MoNi4 on AlGaAs2(001) / ML-r2SCAN / specific interfacial energy: 0.84 J/m2
Ga2AsP(001)–VNi2 interface / ML-r2SCAN / specific interfacial energy: 0.74 J/m2
6H-SiC(000-1)–Ti3SiC2 interface / ML-r2SCAN / specific interfacial energy: 0.31 J/m2
CdSe(10-10)–Rh interface / ML-r2SCAN / specific interfacial energy: 1.15 J/m2
Pd on F-terminated diamond(110) / ML-r2SCAN / specific interfacial energy: -3.31 J/m2
TaNi2 on AlGaAs2(001) / ML-r2SCAN / specific interfacial energy: 1.10 J/m2
CdTe(001)–Mo2C interface / ML-r2SCAN / specific interfacial energy: 1.67 J/m2
AlSb(001)–CuAl interface / ML-r2SCAN / specific interfacial energy: 1.09 J/m2
Y2Au on SiGe(001) / ML-r2SCAN / specific interfacial energy: -0.77 J/m2
F-terminated diamond(111)–TaIr interface / ML-r2SCAN / specific interfacial energy: -2.72 J/m2
Y3Si5 on InP(001) / ML-r2SCAN / specific interfacial energy: -0.08 J/m2
Zn on SiGe(110) / ML-r2SCAN / specific interfacial energy: 0.82 J/m2